A fitted model's guesses for materials that may not exist (not simulated directly).

When the neutral v_Ca defect in Ca5In2S8 [P-3m1] (Ca-rich) is calculated with ML-DFT (r2SCAN), the defect formation enthalpy ΔH_f is 7.19 eV.

We ran ML-HSE06+SOC on GaP/In0.625Ga0.375As0.4375Sb0.5625 on AlAs0.4375Sb0.5625(001) (remark: this method failed a lab check) and found that its band offset VBM(first layer) − VBM(second layer) is -0.59 eV.

When Ba(110) on LiYF4(101) (scheelite structure) is calculated with ML-r2SCAN+rVV10 (remark: this method failed a lab check), the work of interfacial separation per unit area is 0.53 J/m^2.

We ran ML-r2SCAN, quasi-harmonic to first order on Li4Ca3Si2N6 [C2/m] and found that its mean linear thermal expansion coefficient at room temperature from r2SCAN is 12.3 ppm/°C.

We ran ML-r2SCAN+rVV10 on BaBPF8 [P21/m] (remark: without LO-TO splitting) and found that its highest-frequency Γ mode without LO–TO splitting is 1112 cm^-1.

When a crystalline VNbFe2/alumina stack is calculated with ML-DFT (r2SCAN) (remark: a learned potential made the glass; this method failed a lab check), the eWF is 4.04 eV.

When Mn3VCrGe4Ru2 [P-1] is calculated with ML-revTPSS, the estimated band gap is 0.00 eV.

We ran ML-hybrid DFT (HSE06) on Cu14Cr14PoO76 [R3] and found that its estimated band gap is 1.44 eV.

We ran ML-r2SCAN+rVV10 on Cs3TaPoSe3 [R3m] and found that its electron band mass is 1.57 m₀.

When Mg6ZnAl5 [P2/m] is calculated with ML-DFT (r2SCAN), the unscreened plasma frequency is 8.46 eV.

We ran ML-r2SCAN+rVV10 with HSE06 band edges on Sr(111) on MgO(110) (rock salt structure) and found that its n-type SBH is 2.16 eV.

We ran ML-HSEsol on CsTlCu10S6 [P21] and found that its ΔH_f is -0.39 eV/atom.